We take the ML-estimated average volume per atom of Br3C5CuH6MoO to be 14.13 Å³ per atom.

We take the ML-estimated average volume per atom of VRbH2O4 to be 13.59 Å³ per atom.

We take the ML-estimated average volume per atom of Cs6HgP12Se25Zn3 to be 30.4 Å³ per atom.

We take the ML-estimated average volume per atom of AlCV3 to be 12.47 Å³ per atom.